A fitted model's guesses.

crystal	space group	method	speed of sound (longitudinal) [km s⁻¹]
Al9Sr2Sc	R-3m	ML-r2SCAN meta-GGA	5.99
Hf3VGe3B9Mo16	P4/mmm	ML-r2SCAN meta-GGA	6.71